# Properties predicted by machine learning (not first-principles results)

Within ML-r2SCAN+rVV10, amorphous Hf59Na29Ge12 oxide (remark: a learned potential made the glass) is found to have a formation energy per atom of -3.2 eV per atom.
amorphous Mg34Si26Ta27La13 oxynitride with 40% N was studied in an ML model of a learned potential, where its density equals 5.4 g/cm3.
Ba2Zn2B6Se13 (P-1) was studied in ML-r2SCAN, where its predicted E<sub>gap</sub> equals 2.4 eV.
Within ML-r2SCAN+rVV10, single-layer h-BN supported on Pd(111) is found to have an unrelaxed work of adhesion of 0.5 J/m^2.
Within ML-r2SCAN+rVV10, amorphous Lu55Zr29Ta16 oxide (remark: a learned potential made the glass) is found to have a formation energy per atom of -3.6 eV per atom.
PtIn2 on BAs(001) was studied in ML-r2SCAN, where its specific interface energy γ<sub>i</sub> equals 0.9 J/m^2.
LaTe on Si(001) was studied in ML-r2SCAN with HSE06 band edges (remark: this method failed a lab check), where its Φ<sub>Bn</sub> equals 0.4 eV.
Within ML-r2SCAN+rVV10, monoclinic YTa<sub>4</sub>Tl<sub>3</sub>F<sub>32</sub> (yttrium tantalum thallium fluoride) (P2/m, no. 10) is found to have a bulk elastic modulus of 31 GPa.
Cl on O's site in CaTi2O5 (Pbam) (in the growth that favours it most) was studied in ML-r2SCAN with HSE06 band edges (remark: further charges may be stable), where its formation energy with the Fermi level at midgap equals 0.2 eV.
hexagonal Ba<sub>15</sub>Cr<sub>11</sub>NiO<sub>46</sub> (barium chromium nickel oxide) (P-6m2, no. 187) was studied in ML-r2SCAN+U, where its hole effective mass m<sub>h</sub>* equals 23 mₑ.
tetragonal intermetallic MgZn<sub>2</sub>Ga<sub>6</sub>Pt<sub>2</sub> (I4mm, no. 107) was studied in ML-PBEsol with spin–orbit coupling, where its ρ(300 K) equals 24 micro-ohm cm.
the (121) triclinic intermetallic Mo<sub>11</sub>Al<sub>4</sub> surface (P-1, no. 2) was studied in ML-r2SCAN, where its E<sub>vac</sub> − E<sub>F</sub> equals 4.5 eV.
Within ML-r2SCAN+rVV10 with HSE06 band edges, Cl on S's site in GaSiS3 (C2/m) (remark: further charges may be stable) is found to have a (0/1+) defect level above the top of the valence band of 1.9 eV.
MnZrSeS5 (Pm) was studied in ML-r2SCAN+rVV10, where its hole effective mass m<sub>h</sub>* equals 1.1 mₑ.
The (011) surface plane of monoclinic TlYTe<sub>4</sub> (thallium yttrium telluride) (P2<sub>1</sub>/m, no. 11) was studied in ML-r2SCAN+rVV10, where its IP equals 4.7 eV.
Within ML-r2SCAN+rVV10, the (0001) surface plane of hexagonal BaAuAs (barium gold arsenide) (P6<sub>3</sub>/mmc, no. 194) is found to have a specific surface energy of 1.0 J/m^2.
trigonal NaMnIO<sub>6</sub> (P312, no. 149) was studied in ML-r2SCAN, where its E<sub>f</sub> equals -1.2 eV per atom.
GaAs(001) covered by Er<sub>2</sub>Pt was studied in ML-r2SCAN, where its specific interface energy γ<sub>i</sub> equals -1.0 J/m^2.
tetragonal AgSr<sub>4</sub>O<sub>4</sub>Cl (P4/n, no. 85) was studied in ML-r2SCAN and r2SCAN+rVV10, where its low-frequency dielectric constant equals 12.
Within ML-r2SCAN+rVV10, Tl2Ni2USb4 (C2/m) is found to have an E<sub>f</sub> of -0.3 eV per atom.
Within ML-r2SCAN+rVV10, Fm-3m BaF2(111) on I-42m Cu2CdSnTe4(101) (remark: this method failed a lab check) is found to have a work of separation W<sub>sep</sub> of 0.4 J/m^2.
cubic MnTi<sub>4</sub>S<sub>8</sub> (manganese titanium sulfide) (F-43m, no. 216) was studied in ML-r2SCAN+rVV10, where its predicted E<sub>gap</sub> equals 0.0 eV.
monoclinic TiMo<sub>5</sub>AsRh<sub>8</sub> (C2/m, no. 12) was studied in ML-r2SCAN, where its predicted E<sub>gap</sub> equals 0.0 eV.
The (100) surface plane of tetragonal aluminum antimonate (AlSbO<sub>4</sub>) (I4<sub>1</sub>md, no. 109) (from the bulk band edges) was studied in ML-HSE06, where its IP equals 9.1 eV.
the junction between AlAs<sub>0.875</sub>P<sub>0.125</sub> and In<sub>0.0625</sub>Al<sub>0.9375</sub>As<sub>0.5625</sub>Sb<sub>0.4375</sub> grown on Zn<sub>0.1875</sub>Mg<sub>0.8125</sub>S(110) was studied in ML-HSE06 with spin–orbit coupling (remark: this method failed a lab check), where its barrier height for holes going from AlAs<sub>0.875</sub>P<sub>0.125</sub> to In<sub>0.0625</sub>Al<sub>0.9375</sub>As<sub>0.5625</sub>Sb<sub>0.4375</sub> equals -0.9 eV.
Within ML-r2SCAN, trigonal Ba<sub>6</sub>OSe<sub>2</sub>F<sub>6</sub> (P-31m, no. 162) is found to have an E<sub>f</sub> of -3.5 eV per atom.
tetragonal intermetallic Zn<sub>8</sub>Cd<sub>2</sub>FeAu<sub>2</sub> (I4/mcm, no. 140) was studied in an ML model of the bands' velocities (r2SCAN, with PBEsol's spin-orbit correction), where its unscreened plasma frequency ω<sub>p</sub> from the r²SCAN functional equals 4.0 eV.
Within ML-r2SCAN+U and HSE06, hexagonal MgMn<sub>5</sub>NiO<sub>11</sub> (magnesium manganese nickel oxide) (P6<sub>3</sub>/mmc, no. 194) is found to have a low-frequency dielectric constant of 12.
tetragonal intermetallic ZrPdAu<sub>2</sub> (P4/mmm, no. 123) was studied in ML-r2SCAN, where its predicted E<sub>gap</sub> equals 0.0 eV.
Within ML-r2SCAN, monoclinic intermetallic W<sub>3</sub>Hf<sub>2</sub> (P2<sub>1</sub>/m, no. 11) is found to have an E<sub>f</sub> of 0.0 eV per atom.
Within ML-r2SCAN+rVV10, tetragonal BaRhB (barium rhodium boride) (P4/nmm, no. 129) is found to have an E<sub>f</sub> of -0.5 eV per atom.
Within ML-r2SCAN, cubic intermetallic Mn<sub>6</sub>FeIn (Pm-3, no. 200) is found to have a ħω_p of 2.3 eV.